Estimated by a model fitted to DFT

Compound, Method, Interface separation energy [J m-2]
I4/m Ti5Te4(110) on P4/mmm FePt(101), estimated r²SCAN+rVV10, 1.78